Within ML-r2SCAN+rVV10, C₆H₆Cl₂RbNO₃S [P2₁/c, No. 14] is found to have an effective mass of electrons of 5.4 m_0.
SnGa₂Zn₆P₂O₁₅ [Cm, No. 8] was studied in ML-r2SCAN, where its effective mass of electrons equals 0.83 m_0.
Within ML-r2SCAN, VLaBa₂O₆ [R3̄, No. 148] is found to have an effective mass of electrons of 1.13 m_0.
Within ML-r2SCAN+rVV10, RhGa₃Al₂F₁₈ [Pm, No. 6] is found to have an effective mass of electrons of 5.5 m_0.
BaNiSi₂O₆ [P1, No. 1] was studied in ML-r2SCAN+U, where its effective mass of electrons equals 33 m_0.
Within ML-r2SCAN+U+rVV10, B₄H₂₀MnN₄O₁₈V₆ [R3m, No. 160] is found to have an effective mass of electrons of 8.1 m_0.
In₄Mg₃Te₆S₃ [P1̄, No. 2] was studied in ML-r2SCAN+rVV10, where its effective mass of electrons equals 0.29 m_0.
Within ML-r2SCAN, Au2La2SeS3 [C2] is found to have an effective mass of electrons of 0.63 m_0.
Zn₈B₁₂O₂₅ [Amm2, No. 38] was studied in ML-r2SCAN+rVV10, where its effective mass of electrons equals 0.70 m_0.
K2Cd2IrO6 [C2/m] was studied in ML-r2SCAN, where its effective mass of electrons equals 4.8 m_0.
Within ML-r2SCAN+rVV10, Mg₃Lu₃Rb₂FrSe₉ [Cmcm, No. 63] is found to have an effective mass of electrons of 0.60 m_0.
Within ML-r2SCAN+rVV10, ScOF (scandium oxide fluoride) [C2/m, No. 12] is found to have an effective mass of electrons of 2.8 m_0.